Surrogate-model predictions

4H-SiC (space group P63mc), Zn at a Si site beside Ti in place of one Si atom by ML-HSE06 => binding energy (positive if they attract) (Fermi level at mid-gap) 0.18 eV
diamond cubic Si (space group Fd-3m), Be occupying one Si site and the V_Si defect side by side by surrogate HSE06 => binding energy (positive if they attract) (Be_Si(-2) + v_Si(+1) → Be_Si–v_Si(-1)) 1.55 eV
2H-WSe2 (space group P63/mmc), zirconium in place of one tungsten atom beside a manganese atom occupying a tungsten site by ML-HSE06 => energy released by the reaction Mn_W(+1) + Zr_W(-1) → Mn_W–Zr_W(0) 0.56 eV
hexagonal GeO2, complex of Y occupying one Ge site and P on the O sublattice at nearest-neighbour separation by ML-estimated HSE06 => pair binding energy (P_O(+2) + Y_Ge(0) → P_O–Y_Ge(+2)) 4.17 eV
polar orthorhombic HfO2, La_Hf-W_Hf complex by ML-estimated HSE06 => association energy for La_Hf(-1) + W_Hf(+2) → La_Hf–W_Hf(+1) 0.6 eV
zinc-blende SiGe, nearest-neighbor pair of Ge at a Si site and substitutional Be on the Si sublattice, an ordered alloy by surrogate HSE06 => binding energy for E_F pinned at the conduction band's bottom -0.03 eV
zinc-blende CdTe (space group F-43m), complex of magnesium on the cadmium site and phosphorus in place of one tellurium atom by surrogate HSE06 => binding energy of the -1 complex 0.2 eV
HfSiO4 (space group I41/amd), F in place of one O atom paired with a P_O substitution by ML-predicted HSE06 => binding energy (Fermi level at the conduction band's bottom) 0.18 eV
ZnTe (space group F-43m), Si on Te's site next to interstitial K by ML-predicted HSE06 => defect-pair binding energy for Si_Te(-2) + K_i(+1) → Si_Te–K_i(-1) 0.89 eV
diamond, Cd on C's site next to interstitial C by ML-estimated HSE06 => charge-neutral pair binding energy 4.59 eV
beta-Si3N4 (space group P63/m), Ge substituting for Si paired with one Mn atom in place of a host Si atom at nearest-neighbour distance by ML-HSE06 => fixed-charge binding energy (q = -2) -0.04 eV
wurtzite ZnO, Cu in place of one Zn atom paired with an extra, interstitial Be atom by surrogate HSE06 => association energy for Cu_Zn(0) + Be_i(+2) + e⁻ → Cu_Zn–Be_i(+1) 1.59 eV